# Approximate values from a learned model for real and hypothetical materials (not simulated directly)

Task: estimate the ML-r2SCAN+rVV10 result for a monoclinic CaSiF₆·4H₂O(010) slab [P2₁/c].
Answer: surface energy γ 0.37 J/m2

Q: What does ML-r2SCAN+rVV10 give for a tetragonal AuRbI₃(411) slab [I4/mmm]?
A: The surface energy γ is 0.23 J/m2.

Q: What does ML-r2SCAN+rVV10 give for a tetragonal ZnGeAs₂(103) slab [I-42d]?
A: The surface energy γ is 0.94 J/m2.

Q: What does ML-r2SCAN+rVV10 give for a monoclinic Sn₃Si₅Mg(20-1) slab [C2]?
A: The surface energy γ is 1.04 J/m2.

Q: What does ML-DFT (r2SCAN) give for the (411) surface of Ag4Pt3Zn [Im-3m]?
A: The surface energy γ is 1.34 J/m2.

Task: estimate the ML-DFT (r2SCAN) result for a tetragonal Co₂Y₃(211) slab [P4₂/mnm].
Answer: surface energy γ 1.14 J/m2

Q: What does ML-DFT (r2SCAN) give for a hexagonal Al₃CuSc₃Ge₂(21-31) slab [P-62m]?
A: The surface energy γ is 1.35 J/m2.

Task: estimate the ML-DFT (r2SCAN) result for the (001) surface of MgPtAu2 [Pmmn].
Answer: surface energy γ 1.10 J/m2